ML-r²SCAN gives Y2SrGa2 (space group P-3m1, trigonal) an imaginary part of the interband dielectric function at 2 eV of 15.4.
ML-r²SCAN gives LaMg8Ga4 (space group I4/mmm) an imaginary part of the interband dielectric function at 2 eV of 23.8.
ML-r²SCAN gives Mg4Ta3Au2N3 (space group P3m1) an imaginary part of the interband dielectric function at 2 eV of 16.2.
ML-r²SCAN predicts that Ba5CaTa6Ru7 (space group P31m, trigonal) has an imaginary part of the interband dielectric function at 2 eV of 14.9.
ML-r²SCAN gives HfPd6Pt (space group P4/mmm) an imaginary part of the interband dielectric function at 2 eV of 22.8.
ML-r²SCAN gives Pd5Ta6In (space group Immm, orthorhombic) an imaginary part of the interband dielectric function at 2 eV of 19.4.
ML-r²SCAN predicts that Sc8BP3Se4 (space group R-3m) has an imaginary part of the interband dielectric function at 2 eV of 7.4.
ML-r²SCAN gives Sc2AuZn (space group P4/mmm, tetragonal) an imaginary part of the interband dielectric function at 2 eV of 11.1.
ML-r²SCAN gives MgYScGa (space group P-4, tetragonal) an imaginary part of the interband dielectric function at 2 eV of 21.3.
ML-r²SCAN predicts that Sb3Te9Rh8Au4 (space group P-4m2, tetragonal) has an imaginary part of the interband dielectric function at 2 eV of 20.0.
ML-r²SCAN predicts that SrNi5Zn7 (space group Imm2, orthorhombic) has an imaginary part of the interband dielectric function at 2 eV of 16.6.
ML-r²SCAN predicts that Ba2Cu5Zn3 (space group P-4m2, tetragonal) has an imaginary part of the interband dielectric function at 2 eV of 12.8.
ML-r²SCAN gives VCu5Zn4 (space group P4/mmm, tetragonal) an imaginary part of the interband dielectric function at 2 eV of 13.3.
ML-r²SCAN gives Ca4V2Ga6Ge3 (space group P63/mmc) an imaginary part of the interband dielectric function at 2 eV of 22.8.
ML-r²SCAN predicts that Nb5Re4Mn (space group P4/mmm) has an imaginary part of the interband dielectric function at 2 eV of 30.6.
ML-r²SCAN predicts that Hf4CuN2 (space group Cmcm, orthorhombic) has an imaginary part of the interband dielectric function at 2 eV of 15.5.
ML-r²SCAN gives CaRh2Sb2 (space group C2/m, monoclinic) an imaginary part of the interband dielectric function at 2 eV of 14.8.
ML-r²SCAN predicts that SrCu4In (space group F-43m, cubic) has an imaginary part of the interband dielectric function at 2 eV of 27.2.
ML-r²SCAN gives Zr3Co6Ge2Rh6S6 (space group P-3m1, trigonal) an imaginary part of the interband dielectric function at 2 eV of 21.4.
ML-r²SCAN gives Zr6CdP2Se3 (space group C2/m, monoclinic) an imaginary part of the interband dielectric function at 2 eV of 15.5.
ML-r²SCAN gives LaMg2In (space group P4/mmm, tetragonal) an imaginary part of the interband dielectric function at 2 eV of 19.3.
ML-r²SCAN predicts that NiAsZn2 (space group P4/mmm, tetragonal) has an imaginary part of the interband dielectric function at 2 eV of 15.4.
ML-r²SCAN predicts that HoPt2Sn (space group P63/mmc, hexagonal) has an imaginary part of the interband dielectric function at 2 eV of 9.9.
ML-r²SCAN gives Au8In3Ga2 (space group C2/m, monoclinic) an imaginary part of the interband dielectric function at 2 eV of 17.5.